Surrogate-model predictions

crystal & space group & case & method & remark & result \\
\hline
ferroelectric orthorhombic HfO2 & - & complex of one Sr atom in place of a host Hf atom and Re at a site normally held by Hf at nearest-neighbour separation & surrogate HSE06 & - & binding energy (positive if they attract) (Re_Hf(+3) + Sr_Hf(-2) → Re_Hf–Sr_Hf(+1)) 1.38 eV \\
α-Al2O3 & - & V_Al-V_Al complex & ML-predicted HSE06 & - & binding energy of the complex formed via v_Al(-2) + v_Al(-1) → v_Al–v_Al(-3) 0.58 eV \\
4H-SiC & - & Mg_C-P_Si complex & ML-predicted HSE06 & - & binding energy (positive if they attract) (between neutral defects) 3.41 eV \\
diamond cubic Si & - & nearest-neighbour configuration of Si at an interstitial site and C substituting for Si & estimated HSE06 & shallow levels aren't counted & transition level for 0/-1 relative to the VBM 1.02 eV \\
α-quartz SiO2 & P3221 & one Nb atom in place of a host Si atom adjacent to one Zn atom in place of a host Si atom & ML-HSE06 & - & neutral complex dissociation energy 4.43 eV \\